Task: estimate the ML-r2SCAN result for Ba in Cu at 700 K.
Answer: ΔG_seg (bulk → GB) -2.29 eV

Task: estimate the ML-r2SCAN result for Pt with Be in solid solution (750 K).
Answer: ΔG_seg (bulk → GB) -0.37 eV

Task: estimate the ML-r²SCAN+rVV10 result for P-3m1 PtSe2(0001) on P-3m1 SrMg2As2(0001) (remark: this method failed a lab check).
Answer: work of separation 0.56 J m⁻²

Task: estimate the ML-r²SCAN+rVV10 result for PdF (P-6m2).
Answer: predicted electronic band gap 0.00 eV

Q: What does ML-r2SCAN give for rubidium metasilicate (Pnma)?
A: The hole mass is 8.2 m₀.

Task: estimate the ML-r²SCAN+rVV10 result for a-Si0.75B0.25O0.43N0.96 (remark: a learned potential made the glass).
Answer: formation energy -1.50 eV per atom

Q: What does ML-HSE06+SOC give for the junction between MgSe0.875S0.125 and Hg0.25Zn0.75S0.5Te0.5, strained to MgS0.125Se0.875 (001) (remark: this method failed a lab check)?
A: The Ev(first layer) - Ev(second layer) is -1.47 eV.

Q: What does ML-r2SCAN give for largely disordered RuY on amorphous ZrO2 with 7 O/nm² between them (remark: a learned potential made the glass)?
A: The unrelaxed W_sep is 4.00 J m⁻².

Q: What does ML-r2SCAN give for a (010)-oriented YIrGa4 surface (Cmcm)?
A: The surface formation energy is 1.18 J m⁻².

Task: estimate the ML-r²SCAN with HSE06 band edges result for a tin vacancy defect (Vac_Sn) in Bi2SnO5 (Cmc2_1) (remark: further charges may be stable).
Answer: acceptor ionization energy (0/-) 1.28 eV

Q: What does ML-r2SCAN give for NbCoCuIn (F-43m)?
A: The shear modulus is 58 GPa.

Task: estimate the ML-r²SCAN+rVV10 result for a-SnO2–ZnO–WO3 (49 mol% SnO2, 36 mol% ZnO, 15 mol% WO3) (remark: a learned potential made the glass).
Answer: formation energy -1.80 eV per atom

Q: What does ML-r2SCAN give for a dilute Mo dopant in titanium (P6/mmm)?
A: The E_sol relative to the pure solute element is 0.53 eV.

Task: estimate the ML-r2SCAN result for Zr2Ni2Sn (P4/mbm).
Answer: average linear thermal expansion coefficient at 300 K 10.2 ×10⁻⁶ K⁻¹

Task: estimate the ML-r²SCAN, quasi-harmonic to first order result for CoNiSi (Pnma).
Answer: mean linear thermal expansion coefficient at 300 K from r2SCAN 10.5 ×10⁻⁶ K⁻¹

Task: estimate the ML-HSE06 result for strontium metaborate (R3c).
Answer: static dielectric constant ε0 6.8

Q: What does ML-r²SCAN+rVV10 with HSE06 band edges give for BaO-ended BaSnO3(001) (cubic perovskite type) covered by CuAu(101)?
A: The n-type SBH is 0.24 eV.

Q: What does ML-r²SCAN+rVV10, without spin-orbit coupling, over all directions give for SnAs2Se3S3 (R3)?
A: The electron band mass is 0.34 m₀.

Task: estimate the ML-r2SCAN result for Fe deposited on AlGaSb2(001).
Answer: specific interfacial energy 3.27 J m⁻²

Q: What does ML-HSE06 give for Hf2InSb3 (P-4m2)?
A: The predicted electronic band gap is 0.00 eV.

Q: What does ML-r2SCAN give for the (010) surface of PtP2Se6 (Fdd2)?
A: The ionization energy is 5.76 eV.

Q: What does ML-r2SCAN give for a dilute Ag solute in Zr (P6/mmm)?
A: The E_sol relative to the pure solute element is 0.29 eV.

Q: What does ML-r²SCAN+rVV10 give for InSSe (P2_1/c) (remark: without LO-TO splitting)?
A: The highest Γ-point phonon frequency is 361 cm⁻¹.

Task: estimate the ML-r2SCAN result for BaNb(AsO4)2 (C2/m).
Answer: compression modulus 54 GPa

Task: estimate the ML-r2SCAN result for Ta6Nb5Hf3B8C8 (Cm).
Answer: compression modulus 288 GPa

Task: estimate the ML-r2SCAN result for CuC2NH2Br (P-1).
Answer: static dielectric constant ε0 5.45

Task: estimate the ML-r²SCAN+rVV10 result for Cu2O(111) (cuprite type) covered by Sr(111) (remark: this method failed a lab check).
Answer: work of separation 2.28 J m⁻²

Q: What does ML-r²SCAN+U give for Mg4ZnTeO8 (P3m1) (300 K)?
A: The kL (no isotope scattering) is 10.5 W m-1 K-1.

Q: What does ML-r²SCAN+rVV10 with HSE06 band edges give for BeSiN2(010) on top of SrO2(001)?
A: The Ev(film) - Ev(substrate) is 0.42 eV.

Task: estimate the ML-r²SCAN+U result for a (001)-oriented Y2Sn2CoGe2O10 surface (P2_1/c).
Answer: ionization energy 5.51 eV

Q: What does ML-r²SCAN+rVV10 give for Nb3Tc6Mo3S16O8 (Pmm2)?
A: The compression modulus is 73 GPa.

Q: What does ML-r2SCAN give for a (110)-oriented HfMg2TeO6 surface (P2_1/c)?
A: The surface formation energy is 0.82 J m⁻².